Properties predicted by machine learning for materials that may not exist

When LaAu3B2 (P6/mmm) is calculated with ML-r2SCAN, the bulk resistivity at room temperature is 43.7 μΩ·cm.

We ran ML-r2SCAN and r2SCAN+rVV10 on K2Y2ZrSe6 (C2/m) and found that its electronic part of the relative permittivity (εel) is 5.58.

We ran ML-r2SCAN+rVV10 with HSE06 band edges on the barium (110)/tantalum(V) nitride (110) interface and found that its n-SBH is 0.09 eV.

When amorphous Sc63Al37 oxide is calculated with ML-r2SCAN+rVV10 (remark: a learned potential made the glass), the energy of formation ΔEf is -3.58 eV/atom.

When a (100) slab of ordered In0.5Ga0.5Br2 (P2/c) is calculated with ML-r2SCAN+rVV10, the surface energy per unit area is 0.13 J m-2.

We ran ML-r2SCAN+rVV10 on magnesium selenide (100)/zinc aluminum selenide (001), lattice match 2 (remark: this method failed a lab check) and found that its work of separation is 0.71 J m-2.

We ran ML-r2SCAN on MgHfN2 (R-3m) and found that its bulk elastic modulus is 196 GPa.

We ran ML-r2SCAN on YScMgAg (P4mm) and found that its bulk resistivity at room temperature is 39.8 μΩ·cm.